Crystal  Symmetry  System  Method  Remark  Result
amorphous Al0.58La0.42OxNy (N/(N+O) = 0.23)  -  -  ML-r2SCAN  a learned potential made the glass  static dielectric constant 17
Y4B4Mo4Ir5  P6_3/mmc, #194  -  ML-r2SCAN  -  plasma frequency 2.2 eV
strontium tin oxide (Sr3Sn2O6)  R-3c, #167  -  ML-r2SCAN+U  -  hole mass 1.4 m_e
amorphous Ti0.42Hf0.4Si0.18OxNy (N/(N+O) = 0.12)  -  -  ML-r2SCAN+rVV10  a learned potential made the glass  Young's modulus 131 GPa
Si15H14I2O4  P-1, #2  -  ML-r2SCAN+rVV10  -  hole mass 2.7 m_e
NbSn2 on β-Ga2O3(100)  -  -  ML-r2SCAN  -  interface energy 0.9 J/m²
calcium gallium oxide (CaGa4O7)  C2/c, #15  -  ML-r2SCAN  -  mean lattice thermal conductivity with one isotope of each element at 300 K by the Boltzmann equation in r2SCAN 7 W/(m K)
B4Ag  R-3m, #166  (01-12) surface plane  ML-r2SCAN  -  surface energy 1.9 J/m2
Na(110) bonded to KBr(110)  -  -  ML-r2SCAN+rVV10  this method failed a lab check  work of separation 0.2 J/m²
intermetallic Ni3RuIr3  P6_3/m, #176  -  ML-r2SCAN  -  plasma frequency 3.3 eV
RbGaCu2As2O9  P-1  at 300 K  ML-r2SCAN  -  isotopically pure lattice thermal conductivity 2.4 W/(m K)
magnesium cadmium oxide (MgCd7O8)  P3m1, #156  rhodium dopant on a magnesium site  ML-r2SCAN with HSE06 band edges  further charges may be stable  transition level above valence band (0/-1) 2.1 eV